Rough figures, taken from calculations and perturbed at random.

Estimated migration energy barrier Em parallel to the (1 0 0) plane for Ge interstitial migration in zirconium(IV) oxide (P2_1/c, monoclinic, net charge 0) (approximate HSE06): about 2.0 eV.
Within approximate r2SCAN+rVV10 with HSE06 band edges, the φBp for tetragonal BaCu2O2 (100) contacted by tetragonal TiSb2 (110) (remark: this method failed a lab check: a barrier's change between two metals on one substrate) comes to 2.10 eV.
The approximate r2SCAN (VASP, relaxed) number for the energy change on segregation from the bulk of B in a void of the film (site 2, with 3 Ti, 2 Ge and 4 Si as neighbours) at a contact of amorphous Ti0.50(Si,Ge)0.50 on Si0.5Ge0.5, sample 16 is about 0.3 eV.
Result for the tetragonal CuBS2 (101)/cubic Bi4Ge3O12 (110) heterojunction, approximate r2SCAN+rVV10 with HSE06 band edges level, valence band lineup (CuBS2 measured from Bi4Ge3O12): about 1.11 eV.
Based on approximate r2SCAN, the migration energy barrier Em parallel to the (0 0 1) plane for Ge migration by the interstitial mechanism in MoS2 (P63/mmc, bulk 2H, charge 0) (remark: r2SCAN's barrier changed by -0.16 eV from the smaller supercell to the larger, so it may not be converged in the cell's size) is estimated at 0.66 eV.
The approximate HSE06 prediction for the metastable charge-state transition level (0/-1) under the CBM of a V_Zn-Ga_Zn pair in indium gallium zinc oxide (P2/m, alloy in an ordered configuration) is 2.00 eV.
